formula, space group, functional, result
ZrIr3 (111)/Cu2CdSnTe4 (101) interface, -, ML-r²SCAN+rVV10, interfacial dipole energy 0.02 eV
MnZrVF6, P-31c, ML-r²SCAN+U, electron effective mass in the ab plane 3.9 m₀
MgRuAs, P-62m, ML-r2SCAN, interband ε_2 at 0.5 eV 15.2
Ga3Cu5Ni3Pt, Cmmm, ML-r2SCAN, ε″(633 nm) 18.4
Zr2PtGe3, P3m1, ML-r2SCAN, Fermi-level DOS including spin-orbit effects 0.374 per eV per atom
AsPoBr, P3m1, ML-r²SCAN+rVV10 shifted to the HSE06 gap, α_dir(589 nm) 23.2 per μm
PrAl3F12, P3121, ML-r²SCAN+rVV10, average volume per atom 11.8 Å³/atom
Hg2LaTaO6, C2/m, ML-r²SCAN shifted to the HSE06 gap, refractive-index anisotropy at 589 nm 0.173